formula & method & remark & Φ$_m$,eff [eV] \\
\hline
crystalline Ta$_3$Pt–a-HfO$_2$ interface & ML-r2SCAN meta-GGA & a learned potential made the glass; this method failed a lab check & 3.89 \\
WSi on amorphous HfSiO4 & ML-r2SCAN meta-GGA & a learned potential made the glass; this method failed a lab check & 4.41 \\
crystalline MoTiC$_2$–a-Al$_2$O$_3$ interface & ML-r2SCAN meta-GGA & a learned potential made the glass; this method failed a lab check & 4.17 \\
crystalline Ru$_3$Rh–a-ZrO$_2$ interface, interfacial oxygen 7 nm⁻² & ML-r2SCAN meta-GGA & a learned potential made the glass; this method failed a lab check & 5.65 \\
largely disordered Rh3Y on amorphous HfO2 with 2 O/nm² between them & ML-r2SCAN meta-GGA & a learned potential made the glass; this method failed a lab check & 4.32 \\
Cu$_3$La–a-SiO$_2$ interface & ML-r2SCAN meta-GGA & a learned potential made the glass; this method failed a lab check & 3.22 \\
Re$_3$Ti–a-SiO$_2$ interface & ML-r2SCAN meta-GGA & a learned potential made the glass; this method failed a lab check & 4.00 \\
Hf$_3$Ca–a-ZrO$_2$ interface & ML-r2SCAN meta-GGA & a learned potential made the glass; this method failed a lab check & 3.56 \\
Co$_3$Mn–a-ZrO$_2$ interface & ML-r2SCAN meta-GGA & a learned potential made the glass; this method failed a lab check & 4.33 \\
TcCu–a-ZrO$_2$ interface & ML-r2SCAN meta-GGA & a learned potential made the glass; this method failed a lab check & 4.11 \\
largely disordered Pb$_3$Ir–a-Al$_2$O$_3$ interface, interfacial oxygen 4.5 nm⁻² & ML-r2SCAN meta-GGA & a learned potential made the glass; this method failed a lab check & 4.62 \\
Bi3Ni on amorphous HfO2 & ML-r2SCAN meta-GGA & a learned potential made the glass; this method failed a lab check & 4.43 \\